Rough figures, taken from calculations and perturbed at random

approximate DFT-HSE06 run on β-Ga2O3 [C2/m], Mg on Ga's site next to a vacancy of O finished: E_bind for Fermi level at the host's own trapped hole's level (isolated defects minus complex) = -0.08 eV
approximate DFT-HSE06 run on zinc-blende SiGe [F-43m], interstitial F next to interstitial O, an ordered alloy (remark: F_i can rearrange into a lower defect) finished: E_bind for neutral pair from neutral constituents (isolated defects minus complex) = 0.19 eV